Estimates, from a fitted model

Columns: ML-estimated linear thermal expansion coefficient [ppm/°C]; ML-estimated formation energy [eV atom⁻¹]; ML-estimated Debye temperature [kelvins]; ML-estimated mean atomic volume [Å³]
BaGa2Ge0.25Sn0.75S6 10.6 -1.2 260 24.1
ZnTeF6 22.8 -2.3 250 14.11
EuInO3 7.8 -2.7 400 13.53
Al2O2.76S0.24 (C2/m, #12) 6.9 -3.3 840 10.11
Fe2GeBi2O8 6.8 -1.6 340 13.44
Ba9InGa3As10 (barium indium gallium arsenide) 14.5 -1.1 210 31.2
Ba2PI 21.0 -1.6 170 40.2
Al4Ga8Gd 17.7 -0.24 300 18.12
Zr0.4Hf3.6TaC4.7 (zirconium hafnium tantalum carbide) (Fm-3m, #225) 7.3 -1.0 550 12.45
P2BN 7.5 -0.34 570 13.03
Fe3Al2Se3O12 9.1 -1.8 440 12.34
LaHO2 12.0 -2.8 340 13.00
HfSnS4 (hafnium tin sulfide) 10.6 -1.1 230 22.6
Eu2ZnS4 (europium zinc sulfide) 10.5 -1.8 260 22.9
Sn2SIr 9.7 -0.50 230 21.0
intermetallic AlFeY 12.5 -0.35 350 18.74
LiNbMg2O5 (lithium niobium magnesium oxide) 12.5 -2.9 600 10.57
HfSiPd2 12.0 -0.9 240 15.53
Tm3PtC4 8.7 -0.65 400 13.84
RbH2 28.4 -0.25 210 20.9
Cs3MoCl7 (cesium molybdenum chloride) 32.3 -1.8 140 32.2
Cd2GeSe4 (R-3, #148) 8.7 -0.56 190 26.5
Cs3AgO2 (cesium silver oxide) 25.8 -1.1 130 29.1
HfRhF6 (hafnium rhodium fluoride) 23.1 -3.0 240 15.36